According to ML-hybrid DFT (HSE06), Hg₃I₂ (space group #43) has an estimated energy gap of 1.72 eV.
At the ML-hybrid DFT (HSE06) level, AlHfO₆Sb (space group #102) shows an estimated energy gap of 4.71 eV.
According to ML-hybrid DFT (HSE06), As₈B₁₄C₆Mg₃ (space group #147) has an estimated energy gap of 0.75 eV.
According to ML-hybrid DFT (HSE06), As₂BaC₂P₂S₁₄ (space group #70) has an estimated energy gap of 2.88 eV.
According to ML-G0W0 with spin-orbit coupling, LiNbO₈Pt₂Ti (space group #2) has an estimated energy gap of 1.66 eV.
According to ML-hybrid DFT (HSE06), Co₆MnS₈ (space group #12) has an estimated energy gap of 0.03 eV.
At the ML-hybrid DFT (HSE06) level, HInS₂ (space group #160) shows an estimated energy gap of 2.54 eV.
At the ML-hybrid DFT (HSE06) level, HgCuSr2F8 (space group P-1) shows an estimated energy gap of 4.70 eV.